At the ML-r2SCAN level, the In₂AsP(001)–Pt₂Ga₃ interface shows an interfacial energy σ of 0.75 J m⁻².
At the ML-r2SCAN level, TiAl2 on Ga2AsSb(110) shows an interfacial energy σ of 1.01 J m⁻².